Estimates only: a machine-learned model predicted what each named method would give, and no value below is a calculation or measurement. Some random noise has been added.

Our ML-estimated HSE06 estimate of the binding energy (positive if they attract) (between neutral defects) for a Cl substitutional paired with an interstitial N atom in diamond-cubic germanium (Fd-3m) is 2.33 eV.
What does ML-estimated HSE06 give for the trapping energy (energy released when the neutral cluster binds one more neutral interstitial) of an interstitial fluorine atom attached to the dopant-decorated vacancy Se3V in α-Ge? 1.95 eV.
System: interstitial chromium at the interface of Pt3Sn on Ge(001) (remark: an idealized interface); functional: ML-estimated r2SCAN; interfacial segregation energy: -2.0 eV.
The entry for the Au(001)/anti-CdI2-type Nb2C(01-12) junction incorporating boron at a coverage of 1/3 ML (remark: this method has passed no lab check, and failed one on pairs that react) records the ML-estimated r2SCAN+rVV10 interfacial work of separation as 4.0 J m⁻².
Based on ML-estimated r2SCAN, the interfacial segregation energy (energy at the preferred interface site, taking the semiconductor interior as zero) for boron on the Si sublattice placed at the IrGa-on-SiGe(110) interface (remark: an idealized interface) is estimated at about -0.37 eV.
The ML-estimated r2SCAN result for the work of separation of the Tl(0001)/sinoite-type Si2N2O(110) interface after the addition of 5.9 atoms/nm² of hydrogen (remark: not checked against measurements) is 0.67 J m⁻².
The interfacial dopant segregation energy for one indium atom in place of a host Si atom at the interface of Nb (bcc) on SiGe(001) (remark: an idealized interface), according to ML-estimated r2SCAN, is about -1.42 eV.
